* triclinic BaFeTeSe [No. 2]: ML-r²SCAN+rVV10 and r²SCAN polaron-renormalized electron effective mass 1.8 m₀
* orthorhombic BaTeO$_3$ [No. 62]: ML-r²SCAN+rVV10 and r²SCAN polaron-renormalized electron effective mass 5 m₀